Surrogate-model predictions

| crystal | symmetry | system | method | remark | result |
|---|---|---|---|---|---|
| 4H-silicon carbide | - | beryllium–nickel complex (Be_Si–Ni_i) | ML-predicted HSE06 | - | binding energy (positive if they attract) (Be_Si(0) + Ni_i(+1) → Be_Si–Ni_i(+1)) 2.14 eV |
| tetragonal zirconium dioxide | P4_2/nmc, no. 137 | vacancy-mediated carbon diffusion on the oxygen sublattice, tetragonal, q = 0 | estimated HSE06 | - | migration barrier 1.49 eV |
| tetragonal STO | I4/mcm, no. 140 | phosphorus–beryllium complex (P_O–Be_i) | ML-HSE06 | shallow levels aren't counted | transition level below conduction band (+5/+3) 1.59 eV |
| baddeleyite-type hafnia | - | phosphorus–titanium complex (P_Hf–Ti_Hf) | estimated HSE06 | shallow levels aren't counted | transition level above valence band (0/-2) 4.24 eV |
| zincite (zinc(II) oxide) | - | magnesium–chromium complex (Mg_Zn–Cr_i) | surrogate HSE06 | - | binding energy (positive if they attract) (Fermi level at the conduction band's bottom) 0 eV |
| cubic tantalum monocarbide | Fm-3m, no. 225 | vacancy-mediated molybdenum diffusion on the carbon sublattice, rock-salt | surrogate r²SCAN | - | migration barrier 4.04 eV |
| zircon-type hafnium orthosilicate | - | tungsten–vacancy complex (W_Si–Vac_O) | ML-predicted HSE06 | shallow levels aren't counted | transition level above valence band (+1/0) 4.46 eV |
| tetragonal stannous oxide | P4/nmm, no. 129 | N_i migration, tetragonal, q = +1 | ML-predicted r²SCAN | - | migration barrier 1.25 eV |
| zinc-blende ZnS | F-43m | Ga on S's site next to Ta on Zn's site | surrogate HSE06 | shallow levels aren't counted | transition level above valence band (+2/+1) 0.38 eV |
| corundum (aluminum oxide) | - | rhenium–hydrogen complex (Re_Al–H_i) | ML-HSE06 | shallow levels aren't counted | transition level below conduction band (+4/+3) 7.38 eV |
| hexagonal gallium(III) nitride | - | gallium–sodium complex (Ga_i–Na_i) | ML-estimated HSE06 | - | binding energy (positive if they attract) (Ga_i(+1) + Na_i(+1) → Ga_i–Na_i(+2)) -0.15 eV |
| monoclinic ordered Hf0.5Zr0.5O2 | Pc, no. 7 | aluminum–rhenium complex (Al_Zr–Re_Hf), an ordered alloy | ML-estimated HSE06 | - | binding energy (positive if they attract) (between neutral defects) 3 eV |